# Neural-network predictions for materials that may not exist

Formula	Symmetry	Theory	Remark	Result
Fe7NiAg2SbRu	Pm, monoclinic	ML-r2SCAN	-	energy of formation 0.10 eV/atom
ZrSi2(021) [Cmcm]/Li3P(0001) [P6_3/mmc] interface	-	ML-r2SCAN+rVV10 with HSE06 band edges	this method failed a lab check	electron barrier 0.33 eV